Formula  Method  Remark  Electron barrier [eV]
monolayer MoSSe (Se side down) on Au(111)  ML-r2SCAN+rVV10 with HSE06 band edges  this method failed a lab check  0.92
single-layer TiS3/VSe2 interface  ML-r2SCAN+rVV10 with HSE06 band edges  this method failed a lab check  0.55